Machine-learning estimates for known or invented materials (not first-principles results):

Ac1 Ca1 La1 P4 (P2/c) by ML-DFT (r2SCAN) -> static dielectric constant κ 19
Be3 Hf1 N12 Ti4 Zn3 Zr1 (Cm) by ML-DFT (r2SCAN) -> static dielectric constant κ 42